Read every value below as a machine-learned estimate of what the stated method would give, not as a calculation or measurement. Some random noise has been added.

The relaxed work of adhesion for an overlayer of Bi(0001) on CoSi2(110) with N at a coverage of 0.71 ML at the buried interface (remark: this method has passed no lab check, and failed one on pairs that react), according to ML-predicted r2SCAN+rVV10, is about 1.0 J/m².
ML-predicted r²SCAN relaxed work of adhesion for Cu(001) on B-terminated TiB2(0001) with 13.9 atoms of N per square nanometre where the two meet (remark: not checked against measurements): 1.0 J/m².
The ML-predicted r2SCAN+rVV10 data give the interfacial work of separation for C49-structured TiSi2(010) covered first with 13.6 atoms/nm² of O and then with Au(111) (remark: this method has passed no lab check, and failed one on pairs that react) as about 1.4 J/m².
Using ML-predicted r²SCAN, we find that the relaxed separation work for Cu(001) in contact with rock salt-structured TaN(001) across an interface containing 4.2e14 O atoms per square centimetre (remark: not checked against measurements) is 0.86 J/m².
At the ML-predicted r²SCAN level, the relaxed separation work for the Zn(0001)/Ti-terminated Ti2AlC(0001) stack with 12.4 atoms/nm² of N between the layers (remark: not checked against measurements) is 1.88 J/m².
With ML-predicted r²SCAN, the work of separation (relaxed separated slabs minus the joined interface, per unit area, with the impurity on its preferred side) for the Fe(110)/baddeleyite-structured ZrO2(001) stack with H at 1 monolayer coverage between the layers (remark: not checked against measurements) is 0.37 J/m².
Here the work of separation for the Mo(110)/tetragonal zirconia-structured HfO2(001) boundary decorated with 3/4 ML of Zr (remark: this method failed a lab check: a work of adhesion's change between two substrates) is given by ML-predicted r2SCAN+rVV10 as about 2.4 J/m².
Checked the ML-predicted r2SCAN+rVV10 relaxed separation work (lower of the values for leaving the impurity on the film or on the substrate) for Bi(0001) deposited over Ti at 0.43 monolayer coverage on corundum-structured Al2O3(0001) (remark: this method failed a lab check: a work of adhesion's change between two substrates) and got about 0.9 J/m².
